Estimates for ideal, clean interfaces

cubic Ca(110)/hexagonal AgCoO₂(101̄0) interface / surrogate r²SCAN+rVV10 (remark: this method failed a lab check: work of separation) / work of separation (WoS): 2.95 J/m²
cubic ScPt₃(110)/cubic SrPd₂(111) interface / surrogate r²SCAN+rVV10 / work of separation (WoS): 2.74 J/m²
Pm-3n V3Sb(100) on Pnnm RuP2(010) / surrogate r²SCAN+rVV10 (remark: this method failed a lab check: work of separation) / work of separation (WoS): 3.16 J/m²
Pm-3m TmTl(110) on Fm-3m Au(110) / surrogate r²SCAN+rVV10 / work of separation (WoS): 2.86 J/m²
MgCu2-type ZrW₂(100)/hexagonal Nb₅N₆(101̄0) interface / surrogate r²SCAN+rVV10 / work of separation (WoS): 4.93 J/m²
3C-Ag(100)/trigonal Sc₂C(101̄0) interface / surrogate r²SCAN+rVV10 / work of separation (WoS): 1.7 J/m²
P4/mmm FeNi(001) on P2/c ScNbO4(110) / surrogate r²SCAN+rVV10 (remark: this method failed a lab check: work of separation) / work of separation (WoS): 1.67 J/m²
Cmcm CaAg(001) on Pmmn Ag3Sn(001) / surrogate r²SCAN+rVV10 / work of separation (WoS): 1.69 J/m²
yellow TlI(111)/tetragonal CuGaSe₂(110) interface / surrogate r²SCAN+rVV10 / work of separation (WoS): 0.29 J/m²
3C-Ag(110)/tetragonal Pt₂Si(100) interface / surrogate r²SCAN+rVV10 / work of separation (WoS): 2.63 J/m²
orthorhombic Hf₃AlN(001)/orthorhombic FeSe₂(001) interface / surrogate r²SCAN+rVV10 (remark: this method failed a lab check: work of separation) / work of separation (WoS): 2.86 J/m²
tetragonal RbN₃(001)/hexagonal GaS(0001) interface / surrogate r²SCAN+rVV10 / work of separation (WoS): 0.16 J/m²
Cu(001) in contact with SrSnO₃(001) / surrogate r²SCAN+rVV10 (remark: this method failed a lab check: a work of adhesion's change between two substrates) / interfacial cleavage energy: 1.6 J/m²
Ti(0001) in contact with Na₂O(111) / surrogate r²SCAN+rVV10 (remark: this method failed a lab check: a work of adhesion's change between two substrates) / interfacial cleavage energy: 1 J/m²
P63/mmc Re(0001) on P4/mmm MnAl(001) / surrogate r²SCAN+rVV10 / work of separation (WoS): 4.6 J/m²
body-centered cubic Ta(110)/rhombohedral RbHoS₂(112̄0) interface / surrogate r²SCAN+rVV10 (remark: this method failed a lab check: work of separation) / work of separation (WoS): 1.65 J/m²
α-Ti₃SiC₂(0001)/hexagonal Ta₅N₆(0001) interface / surrogate r²SCAN+rVV10 / work of separation (WoS): 3.26 J/m²
anti-ThCr2Si2-type La₂BiO₂(101)/C49 ZrSi₂(010) interface / surrogate r²SCAN+rVV10 / work of separation (WoS): 1.92 J/m²
Pnma PtSi(101) on Pm-3m HoRh(110) / surrogate r²SCAN+rVV10 / work of separation (WoS): 3.1 J/m²
I41/amd YSi2(103) on P4/nmm BiOCl(001) / surrogate r²SCAN+rVV10 (remark: this method failed a lab check: work of separation) / work of separation (WoS): 0.36 J/m²
cubic NbC(100)/delafossite PtCoO₂(112̄0) interface / surrogate r²SCAN+rVV10 / work of separation (WoS): 2.07 J/m²
Cmcm CaTi2O4(001) on P21212 Pd7Se4(010) / surrogate r²SCAN+rVV10 / work of separation (WoS): 2.31 J/m²
tetragonal Ir₃Si(110)/orthorhombic Ca₂Ge(001) interface / surrogate r²SCAN+rVV10 (remark: this method failed a lab check: work of separation) / work of separation (WoS): 3.03 J/m²
tetragonal YSi₂(001)/tetragonal PbF₄(001) interface / surrogate r²SCAN+rVV10 (remark: this method failed a lab check: work of separation) / work of separation (WoS): 4.55 J/m²